# Properties predicted by machine learning for known or invented materials (not calculations)

We ran ML-r2SCAN on zinc antimonite [Fd3̄m] and found that its mean lattice thermal conductivity with one isotope of each element at 300 K by the Boltzmann equation in r2SCAN is 2.73 W/(m K).

When the Ru₉Pd₃ReCo₃ (201) surface [C2/m] is calculated with ML-RPBE, the surface energy is 1.97 J/m2.